Estimates for ideal, clean interfaces

compound; theory; remark; work of separation [J/m²]
C2/c SrGa4O7(001) on Fm-3m PbTe(110); surrogate r2SCAN+rVV10; -; 0.94
ScAs(100)/TaBO4(110); surrogate r2SCAN+rVV10; this method failed a lab check: work of separation; 0.74